ML estimates

Calculations on the point defect H_i in HfO2 (P2_1/c) with an ML model of the study of a defect (r²SCAN, against HSE06's band edges) (remark: further charges may be stable) yield a ΔE_f of the defect at midgap under optimal growth conditions for its formation of 1.1 eV.
Calculations on amorphous Hf0.78B0.16Sc0.06O0.756N0.756 with ML-r²SCAN+rVV10 (remark: a learned potential made the glass) yield a formation energy per atom of -2.6 eV per atom.
With ML-r2SCAN meta-GGA, we obtain for Ti16Ga3Ge12N6 (R-3m) an estimated VBM–CBM gap of 0.0 eV.
With ML-r²SCAN+rVV10 with HSE06 band edges, we obtain for V(110) on Si2N2O(110) (sinoite structure) a Φ_Bn of 3.5 eV.
Calculations on the (101) Ni15Al4Sn surface (P4/mmm) with ML-RPBE yield a RPBE-calculated adsorption energy E_ads for OH of -0.5 eV.
With ML-HSE06 + spin-orbit coupling, we obtain for the interface of Si0.90625Ge0.0625Sn0.03125 with Si0.75Ge0.125Sn0.125 on a (110) Sn substrate (remark: this method failed a lab check) a conduction-band edge of Si0.75Ge0.125Sn0.125 above that of Si0.90625Ge0.0625Sn0.03125 of 0.2 eV.
With ML-r²SCAN+rVV10 with HSE06 band edges, we obtain for Im-3m Fe(100) on I-42d AgInS2(101) (remark: this method failed a lab check) a Φ_Bn of 0.2 eV.
Calculations on amorphous 59SiO2·41SrO with ML-HSE06 hybrid DFT (remark: a learned potential made the glass) yield an estimated E_g (with band tails) of 5.4 eV.